Machine-learning estimates for real and hypothetical materials (not first-principles results).

[ML-r2SCAN+rVV10] ZnSn (001) (P4/mmm) covered by bcc lithium (100): work function difference (Li minus ZnSn) = -1.3 eV